{"formula": "BaMg2F6", "sg": "C2/m", "xc": "ML-HSE06", "electronic permittivity": 1.93}